These calculated values have been blurred a little, so none is exact

With approximate HSE06, we obtain for vacancy-mediated N diffusion in AlAs [F-43m] (zinc-blende, on As's site, paired with a vacancy of As, charge -1) a migration barrier (in all three dimensions) of 2.44 eV. With approximate HSE06, we obtain for interstitially diffusing S in the 0 charge state in quartz-type GeO2 an activation energy for migration (along [0 0 1]) of 0.87 eV. With approximate r2SCAN, we obtain for the interstitial Mo atom in the +2 charge state in GaAs (zinc-blende, unpaired electrons: 2) (remark: If the spin changes on the way, to 4 unpaired electrons, the barrier in r2SCAN could be as low as 1.17 eV; If the spin changes on the way, to 4 unpaired electrons, the barrier in HSE06 could be as low as 1.20 eV) a diffusion barrier (in all three dimensions) of 1.87 eV. With approximate HSE06, we obtain for S(O) diffusing via V(O), q = +2 in ZrO2 [P21/c] (monoclinic) a migration enthalpy (within the (1 0 0) plane) of 2.02 eV.